{"compound": "Sc₂Nb₂Ga₂Fe₂Rh₇", "space_group": "P321, No. 150", "method": "ML-r²SCAN", "electrical resistivity at 300 K [uOhm cm]": 56}
{"compound": "NiPd₃Pt₁₂W₈", "space_group": "P3m1, No. 156", "method": "ML-r²SCAN", "electrical resistivity at 300 K [uOhm cm]": 35.9}
{"compound": "Lu₈CuSe₇", "space_group": "Fm3̄m, No. 225", "method": "ML-r²SCAN", "formation energy per atom [eV atom⁻¹]": -1.63}
{"compound": "LaBi2SbS6", "space_group": "P21/m", "system": "(10-1) surface", "method": "ML-r²SCAN+rVV10", "surface energy γ [J/m2]": 0.38}
{"compound": "cubic NdSb(100)/rhombohedral Ba₃W₂O₉(011̄2)", "method": "ML-r²SCAN+rVV10", "remark": "this method failed a lab check", "ideal work of separation [J/m2]": 0.61}
{"compound": "Li₂Tl₂ZnSiS₇", "space_group": "Pna2₁, No. 33", "method": "ML-r²SCAN", "formation energy per atom [eV atom⁻¹]": -0.80}
{"compound": "FeNi2InC", "space_group": "P4/mmm", "system": "(103) surface", "method": "ML-r²SCAN", "surface energy γ [J/m2]": 1.60}
{"compound": "monolayer Bi₂Te₃ contacted by As(011̄2)", "method": "ML-r²SCAN+rVV10", "work of adhesion W_adh for rigid separation [J/m2]": 0.33}
{"compound": "(110) copper pyrophosphate surface", "space_group": "C2/m, No. 12", "method": "an ML model of the study of adsorption in HSE06 (starting from r²SCAN+rVV10's structures)", "sulfur adsorption energy calculated with the HSE06 hybrid functional [eV]": 1.36}
{"compound": "lithium vanadyl phosphate", "space_group": "Pmma, No. 51", "method": "ML-r²SCAN+U", "remark": "without LO-TO splitting", "highest Γ-point phonon frequency [cm-1]": 1170}
{"compound": "Li₁₄Ca₂O₉", "space_group": "P3̄, No. 147", "system": "Li vacancy (V_{Li}) diffusion, ion charge: 1, path: the easiest", "method": "ML-r²SCAN+U on a learned potential's paths", "diffusion energy barrier [eV]": 0.55}
{"compound": "(101) NaZnAlS₃ surface", "space_group": "Pmn2₁, No. 31", "method": "ML-r²SCAN", "VBM depth below vacuum [eV]": 5.81}
{"compound": "Ba3MnTe2O9", "space_group": "P63/mmc", "method": "ML-r²SCAN", "B0 [GPa]": 95}
{"compound": "cubic RbBr(110)/orthorhombic SrV₂O₆(100)", "method": "ML-r²SCAN+rVV10", "remark": "this method failed a lab check", "ideal work of separation [J/m2]": 0.16}
{"compound": "La-terminated La₂SiO₅(010) covered by Ti(0001)", "method": "ML-r²SCAN+rVV10 with HSE06 band edges", "ΦBn [eV]": 1.55}
{"compound": "Na2TlUCl6", "space_group": "R3", "method": "ML-r²SCAN+U+rVV10", "electron effective mass m* [m_e]": 3.9}
{"compound": "RuSbAs", "space_group": "Pmn2₁, No. 31", "method": "ML-r²SCAN", "electron effective mass m* [m_e]": 0.80}
{"compound": "HgHfO3", "space_group": "Pnma", "method": "ML-r²SCAN", "predicted band gap [eV]": 1.61}
{"compound": "TlAgSn₂S₃", "space_group": "P2₁3, No. 198", "method": "ML-r²SCAN+rVV10", "G [GPa]": 10.8}
{"compound": "tetragonal Cu₂S(101)/orthorhombic RbO(011) interface, lattice match 2", "method": "ML-r²SCAN+rVV10 with HSE06 band edges", "valence band step from RbO to Cu₂S [eV]": -0.51}
{"compound": "(101) Ca₂Ga₂Se₂Te₃ surface", "space_group": "P1, No. 1", "method": "ML-r²SCAN", "surface energy γ [J/m2]": 0.32}
{"compound": "LaHfZrTi", "space_group": "Cmmm, No. 65", "method": "ML-r²SCAN", "formation energy per atom [eV atom⁻¹]": 0.12}
{"compound": "(114) SrRh₂Zn₉ surface", "space_group": "I4₁/amd, No. 141", "method": "ML-r²SCAN+rVV10", "surface energy γ [J/m2]": 1.34}
{"compound": "(116) YSc₂Mg surface", "space_group": "I4/mmm, No. 139", "method": "ML-r²SCAN", "workfunction [eV]": 3.35}
{"compound": "(111̄) ordered SrSe₀.₇₅S₀.₂₅ surface", "space_group": "P2/c, No. 13", "method": "ML-r²SCAN+rVV10", "VBM depth below vacuum [eV]": 4.73}
{"compound": "amorphous Ge21Sb12Te44Se23", "method": "ML-r²SCAN+rVV10", "remark": "a learned potential made the glass", "ΔE_form [eV atom⁻¹]": -0.04}
{"compound": "(112̄0) CdIn₂As₂Te surface", "space_group": "P3m1, No. 156", "method": "ML-r²SCAN", "*NH₃ adsorption energy ΔE from r2SCAN [eV]": -0.93}
{"compound": "molybdenum containing dissolved calcium at 400 kelvin", "method": "ML-r²SCAN", "grain boundary segregation free energy [eV]": -1.53}
{"compound": "half-Heusler ThRhSb", "method": "ML-r²SCAN", "B0 [GPa]": 119}
{"compound": "SiO(SO₃)", "space_group": "Pna2₁, No. 33", "method": "ML-r²SCAN+rVV10", "electron effective mass m* [m_e]": 2.49}
{"compound": "monolayer GeSe on graphite", "method": "ML-r²SCAN+rVV10", "work of adhesion W_adh for rigid separation [J/m2]": 0.37}
{"compound": "AlCl3", "space_group": "Fd-3m", "method": "ML-r²SCAN", "remark": "without LO-TO splitting", "highest Γ-point phonon frequency [cm-1]": 423}